These calculated values have been blurred a little, so none is exact

crystal  symmetry  case  functional  binding energy of the complex for Sc(Hf)′ + V(O)× ⇌ (Sc(Hf)-V(O))′ (isolated defects minus complex) [eV]
HfO2  Pca21  Sc on Hf's site next to a vacancy of O  approximate HSE  -0.1